1. calcium wolframate (C2/c): ML-r2SCAN (remark: without LO-TO splitting) highest optical phonon frequency at Γ 923 1/cm